Estimates, from a fitted model

# ML-estimated volume per atom [Å³]; ML-estimated ΔH_f [eV/atom]
MoLi$_{2}$NpNaO$_{7}$ 12.4, -2.54
USr$_{2}$Na$_{2}$S$_{4}$O$_{2}$ 22, -2.28
Th$_{2}$SB$_{10}$ 10.7, -0.67
U$_{0.92}$Th$_{0.08}$InAu$_{2}$ 21, -0.44
Ta$_{2}$RbPuO$_{7}$ 14.7, -3.14
NpMo$_{2}$CsO$_{8}$ 17.7, -2.52
In$_{2}$Th [P6/mmm] 27, -0.42
CsPuP$_{2}$S$_{6.72}$Te$_{0.28}$ 27, -1.04
PtUK 30, -0.44
RbUHWO7 16.1, -2.47